Ni2AlSbO6 in R3 was studied in ML-r2SCAN+U and HSE06, where its ion-clamped dielectric constant equals 3.97.
Within ML-r2SCAN and r2SCAN+rVV10, CsCaAsS4 in P21/m, no. 11 is found to have an ion-clamped dielectric constant of 4.08.
Within ML-DFT-r2SCAN, SrCaHfS4 in P21/m is found to have an ion-clamped dielectric constant of 4.80.
Na4LiAgGa2F12 in R3, no. 146 was studied in ML-DFT-r2SCAN, where its ion-clamped dielectric constant equals 2.11.
Ag2MgSiSeS3 in Cm, no. 8 was studied in ML-DFT-r2SCAN, where its ion-clamped dielectric constant (r²SCAN) equals 5.54.
SrScAlGa4O10 in I41/amd was studied in ML-DFT-r2SCAN, where its ion-clamped dielectric constant (r²SCAN) equals 3.60.
HfMnPtAl in F-43m, no. 216 was studied in ML-DFT-HSE06, where its ion-clamped dielectric constant equals 20.8.
RaMnFe2CuF11 in P-1 was studied in ML-r2SCAN+U and HSE06, where its ion-clamped dielectric constant equals 2.51.
Within ML-DFT-r2SCAN, BaCuAl3Si3O12 in P-31c, no. 163 is found to have an ion-clamped dielectric constant of 2.71.
Within ML-DFT-HSE06, PbLaCr2O6 in Pmn21 is found to have an ion-clamped dielectric constant of 6.10.
KNaBeO2 in C2/m, no. 12 was studied in ML-DFT-r2SCAN, where its ion-clamped dielectric constant (r²SCAN) equals 2.53.
Tl3InF6 in Fm-3m was studied in ML-DFT-HSE06, where its ion-clamped dielectric constant equals 2.96.
GdMo7W3O23 in C2221, no. 20 was studied in ML-HSE06, on the structure from r2SCAN+U+rVV10, where its ion-clamped dielectric constant equals 6.22.
Zn2AlO2N in Pca21 was studied in ML-r2SCANh, where its ion-clamped dielectric constant equals 3.85.
Within ML-DFT-r2SCAN, C10H11BrO in P21, no. 4 is found to have an ion-clamped dielectric constant (r²SCAN) of 2.84.
Within ML-r2SCANh, LiMoO2 in P-421m, no. 113 is found to have an ion-clamped dielectric constant of 5.71.